Properties predicted by machine learning for possibly hypothetical materials

When the (101) surface of K9Ni3Se2S4 [I4/mmm] is calculated with ML-DFT-r2SCAN, the ionization potential is 2.11 eV. When the (11-20) surface of Pb3Bi2Te6 [P63mc] is calculated with ML-r2SCAN+rVV10, the ionization potential is 4.98 eV.